Surrogate-model predictions

Within ML-estimated HSE06, a niobium-on-hafnium substitution next to a zirconium-on-hafnium substitution in monoclinic hafnium oxide is found to have a binding energy of the complex (energy released on pairing) for Nb_Hf[1-] + Zr_Hf[0] ⇌ (Nb_Hf–Zr_Hf)[1-] of 0.02 eV. Within ML-estimated HSE06, a lithium-on-gallium substitution next to a magnesium-on-gallium substitution in zinc blende gallium arsenide is found to have a binding energy of the complex (energy released on pairing) for neutral pair from neutral constituents of 0.28 eV. A beryllium-on-aluminum substitution next to an iodine-on-oxygen substitution in corundum (alumina) was studied in ML-HSE06, where its binding energy of the complex (energy released on pairing) for n-type limit, EF = Ec equals 0.93 eV. Within estimated HSE06, a barium-on-zirconium substitution next to a hydrogen interstitial in monoclinic zirconia (space group P2_1/c, No. 14) is found to have a binding energy of the complex (energy released on pairing) for Ba_Zr[0] + H_i[1+] ⇌ (Ba_Zr–H_i)[1+] of 0.43 eV. Within surrogate HSE06, a carbon-on-oxygen substitution next to a sodium interstitial in monoclinic gallium oxide is found to have a binding energy of the complex (energy released on pairing) for C_O[2-] + Na_i[1+] ⇌ (C_O–Na_i)[1-] of 1.07 eV. Within estimated HSE06, a manganese-on-gallium substitution next to a zinc-on-gallium substitution in α-gallium nitride is found to have a binding energy of the complex (energy released on pairing) for neutral pair from neutral constituents of 1.19 eV. A sodium-on-beryllium substitution next to an iron interstitial in wurtzite beryllium oxide was studied in ML-estimated HSE06, where its binding energy of the complex (energy released on pairing) for EF = Ev + Eg/2 equals 1.1 eV. Within estimated HSE06, a carbon-on-cadmium substitution next to a tellurium-site vacancy in zinc blende cadmium telluride (space group F-43m, No. 216) is found to have a binding energy of the complex (energy released on pairing) for C_Cd[0] + V_Te[0] ⇌ (C_Cd–V_Te)[0] of 0.86 eV. A sulfur-on-nitrogen substitution next to an yttrium-on-silicon substitution in β-silicon nitride (space group P6_3/m, No. 176) was studied in surrogate HSE06, where its binding energy of the complex (energy released on pairing) for S_N[1-] + Y_Si[1-] ⇌ (S_N–Y_Si)[2-] equals -0.07 eV. A fluorine interstitial next to an iron interstitial in c-silicon was studied in surrogate HSE06, where its binding energy of the complex (energy released on pairing) for neutral pair from neutral constituents equals 1.26 eV. A zinc-on-carbon substitution next to a manganese interstitial in 4H-silicon carbide was studied in estimated HSE06, where its binding energy of the complex (energy released on pairing) for Zn_C[0] + Mn_i[2+] ⇌ (Zn_C–Mn_i)[2+] equals 2.16 eV. Within ML-estimated HSE06, Cu on La's site next to Ge on La's site in hexagonal La2O3 (space group P-3m1) is found to have a binding energy of the complex (energy released on pairing) for Cu_La[2-] + Ge_La[1-] ⇌ (Cu_La–Ge_La)[3-] of 0.29 eV. A niobium-on-aluminum substitution next to a hydrogen interstitial in wurtzite aluminum nitride was studied in estimated HSE06, where its binding energy of the complex (energy released on pairing) for Nb_Al[2+] + H_i[1+] ⇌ (Nb_Al–H_i)[3+] equals -0.95 eV. Within ML-HSE06, an arsenic-on-fluorine substitution next to a rhenium-on-calcium substitution in calcium fluoride (space group Fm-3m, No. 225) is found to have a binding energy of the complex (energy released on pairing) for As_F[2-] + Re_Ca[0] ⇌ (As_F–Re_Ca)[2-] of 1.88 eV. Within ML-HSE06, C on B's site next to Fe on B's site in BN (space group F-43m) is found to have a binding energy of the complex (energy released on pairing) for neutral pair from neutral constituents of 2.54 eV. Within estimated HSE06, a strontium-on-hafnium substitution next to a strontium-on-zirconium substitution in ordered Hf0.5Zr0.5O2 (space group Pc, No. 7) (long-range-ordered alloy) is found to have a binding energy of the complex (energy released on pairing) for Sr_Hf[1+] + Sr_Zr[1+] ⇌ (Sr_Hf–Sr_Zr)[2+] of 0.61 eV.